Estimated by a model fitted to DFT

diamond-cubic Ge, nearest-neighbour pair of the Mo-on-Ge substitution and P at a site normally held by Ge | estimated HSE06 | binding energy (positive if they attract) (Mo_Ge(0) + P_Ge(+1) → Mo_Ge–P_Ge(+1)): 0.43 eV
zinc-blende ZnSe [F-43m], complex of Mn substituting for Zn and the Li_Zn substitutional defect at nearest-neighbour separation | ML-HSE06 (remark: shallow levels aren't counted) | 0/-1 ionization level above the VBM: 0.71 eV
SiGe, ordered as zinc blende (the real alloy is random), Re on the Si site next to an O interstitial | ML-HSE06 (remark: shallow levels aren't counted) | +2/+1 level, VBM-referenced: 0.01 eV
rutile TiO2, F_O substitutional defect and As occupying one O site on neighbouring sites | ML-estimated HSE06 | binding energy evaluated at the host's own trapped hole's level: -0.21 eV
wurtzite GaN, complex of Mn replacing a Ga atom and a Se atom occupying a N site | ML-predicted HSE06 | binding energy when E_F lies at the valence band's top: -0.41 eV
bixbyite In2O3, mobile interstitial N [-1] | estimated HSE06 | activation energy for migration: 1.88 eV
InGaZnO4 [P2/m], complex of the V_Ga defect and Be substituting for Ga at nearest-neighbour separation, an ordered alloy | ML-predicted HSE06 (remark: shallow levels aren't counted) | 0/-1 level, VBM-referenced: 1.39 eV
CdTe [F-43m], C_Te-V_Te pair [+2], zinc-blende | ML-r2SCAN | migration energy: 1.39 eV
tetragonal GeO2, H_i-K_i pair | estimated HSE06 (remark: shallow levels aren't counted) | transition level above valence band (+2/0): 3.64 eV
bulk hexagonal BN, silver in place of one boron atom paired with a Mg_B substitution | ML-estimated HSE06 | energy lowering upon pairing, Ag_B(-1) + Mg_B(-1) → Ag_B–Mg_B(-2): 0.4 eV
wurtzite AlN [P63mc], nearest-neighbor pair of Ga on the Al site and an As atom occupying a N site | estimated HSE06 | binding energy of the +2 complex: 0.29 eV
tetragonal SrTiO3, Al_Ti substitution next to Fe replacing a Sr atom | ML-HSE06 | binding energy with pair and constituents neutral: 1.27 eV
4H-SiC, complex of substitutional Sc on the Si sublattice and an extra, interstitial H atom | surrogate HSE06 (remark: shallow levels aren't counted) | transition level above valence band (0/-2): 2.62 eV
HfZrO4 [Pc], In on Zr's site next to Si on Hf's site, an ordered alloy | surrogate HSE06 | neutral complex dissociation energy: 0.79 eV
wurtzite ZnO [P63mc], Ti on the Zn sublattice in the first coordination shell of the Mo_Zn substitutional defect | ML-HSE06 (remark: shallow levels aren't counted) | ε(+3/+2) referenced to the valence band edge: 1.67 eV
diamond cubic Si [Fd-3m], substitutional palladium paired with a vanadium interstitial | estimated DFT-HSE06 | pairing energy (energy released on pairing) for Pd_Si⁰ + vanadium_i⁺ ⇌ (Pd_Si-vanadium_i)⁺: 1.26 eV
m-HfO2, first-neighbour pair formed by As substituting for Hf and Si at a site normally held by Hf | surrogate HSE06 | charge-conserving binding energy for As_Hf(+1) + Si_Hf(0) → As_Hf–Si_Hf(+1): 0.71 eV
cubic Sc2O3, nearest-neighbour configuration of a single Co interstitial and a single N atom replacing O | ML-predicted HSE06 | complex binding energy for total charge -2: 0.17 eV
β-Ga2O3, B_int carrying total charge +1 | surrogate r2SCAN | migration barrier: 1.22 eV
2H-MoS2, Ta_Mo substitutional defect directly beside the Mg-on-Mo substitution | surrogate HSE06 | binding energy (positive if they attract) (between neutral defects): 0.4 eV
baddeleyite (ZrO2), V_Zr defect as a nearest neighbour of one Mn atom in an interstitial position | surrogate HSE06 | binding energy (positive if they attract) (Fermi level at the host's own trapped hole's level): 1.76 eV
hexagonal La2O3, single F interstitial immediately neighbouring C on the La sublattice | estimated HSE06 (remark: shallow levels aren't counted) | transition level for -2/-4 relative to the VBM: 4.19 eV
alpha-quartz SiO2 [P3221], Cu interstitial beside a Sr_Si substitution | surrogate HSE06 (remark: shallow levels aren't counted) | ε(+1/0) measured down from the conduction band edge: 5.39 eV
zinc-blende AlAs, nearest-neighbour configuration of Li at a site normally held by Al and a single Nb atom replacing Al | ML-predicted HSE06 (remark: shallow levels aren't counted) | thermodynamic -1/-2 level above the valence band: 1.85 eV